Compound & Space group & Method & Remark & Result \\
\hline
interface between Os(0001) and Ga-terminated Ti2GaC(0001) & - & ML-r²SCAN+rVV10 & this method failed a lab check & W_sep 4.3 J/m² \\
C9H11I3N2O5 & P-1 & ML-DFT-HSE06 & - & estimated E_gap 2.8 eV \\
CaMnO2Cl & C2/m & ML-r²SCAN+U & - & average linear thermal expansivity at T = 300 K 12 ppm/K \\
crystalline TaWN2 gate electrode on ZrO2 & - & ML-DFT-r2SCAN & a learned potential made the glass & unrelaxed W_sep 1.4 J/m² \\
interface between W(110) and LaAlO3(10−14) & - & ML-r²SCAN+rVV10 with HSE06 band edges & - & n-type SBH 1.4 eV \\
HfMgSb2O8 & P2 & ML-r²SCAN+U & - & static dielectric constant κ 13 \\
Y12Pd6Ag & Im-3 & ML-DFT-r2SCAN & - & estimated E_gap 0.0 eV \\
ZrNi2Si2/BP(001) metal-semiconductor junction & - & ML-r²SCAN with HSE06 band edges & this method failed a lab check & n-type SBH 1.2 eV \\